- amorphous Hf25.7Ba11.5O62.8: ML-r2SCAN+rVV10 (remark: a learned potential made the glass) density ρ 7.80 g/cm^3
- amorphous Bi61Ga26Ag13 oxide: ML-r2SCAN+rVV10 (remark: a learned potential made the glass) density ρ 7.67 g/cm^3